# A fitted model's guesses (not simulated directly)

Calculations on paired Ga-on-Sr and Sr-on-Ga antisites in SrGa₃ [R-3m, no. 166] (charge: 0) with ML-r2SCAN yield a defect formation energy E_form of a closely spaced antisite pair of 2.51 eV.